Crystal, Symmetry, Functional, B0 [GPa]
Sm₂Zn₃Ga₃Ag₄, "P4̄2m, No. 111", ML-r²SCAN, 89
Ta10Al3CrNiB14, P-3m1, ML-r²SCAN, 251
HfSnMoTe₆, "P1, No. 1", ML-r2SCAN+rVV10, 30
Cr4Mn3AlB16, P3m1, ML-r²SCAN, 236
Cu₆₄O, "Amm2, No. 38", ML-r²SCAN, 162
Sc8Bi9Sb3Pd20, P63/mmc, ML-r2SCAN+rVV10, 116
K₂HfBr₂Cl₄, "C2/m, No. 12", ML-r2SCAN+rVV10, 17
AlPtGa₂, "P4/mmm, No. 123", ML-r²SCAN, 118
Mg16GaCu4Sn2, Pmm2, ML-r²SCAN, 52
TaMoC2, Imm2, ML-r²SCAN, 329
LiAg₅F₆, "C2/m, No. 12", ML-r2SCAN+rVV10, 80
Mn₆Sn₈Ge₃Pd₆, "R3̄m, No. 166", ML-r²SCAN, 89